According to ML-r2SCAN+rVV10, glassy Nb0.42Zr0.37Ge0.21O2.21 (remark: a learned potential made the glass) has a formation energy of -2.90 eV/atom.
According to ML-r2SCAN+rVV10, amorphous Si55S22Se23 (remark: a learned potential made the glass) has a density of 2.69 g/cm³.
According to ML-r2SCAN+rVV10 with HSE06 band edges, Se_{i} in BaCdSe2 (space group Pna2_1) (in the growth regime where the defect forms most readily) (remark: further charges may be stable) has a formation energy with Fermi level in mid gap of 0.80 eV.
At the ML-PBEsol level, TbCuPb (space group P6_3mc) shows a formation energy of -0.49 eV per atom.
At the ML-r2SCAN+rVV10 level, Pb(001) bonded to BaSO4(001) (baryte type) (remark: this method failed a lab check) shows a work of separation of 0.25 J/m².
According to ML-r2SCAN, the Sc10Ge6C (0001) surface (space group P-31m) has a surface energy of 1.22 J/m².
According to ML-r2SCAN, the Mo impurity in HCP Co at T = 400 K has a free energy of segregation to grain boundaries of -0.25 eV.
At the ML-r2SCAN level, a-SiO2/a-HfO2 (oxide layer: 50% Ra + 50% Th) (remark: a learned potential made the glass; this method failed a lab check; the HfO2 is largely crystalline) shows a threshold shift of -0.789 V.